Properties predicted by machine learning for possibly hypothetical materials

1. tetragonal NPSb2 (No. 127): ML-r²SCAN best-axis ρλ 38.5 ×10⁻¹⁶ Ω m²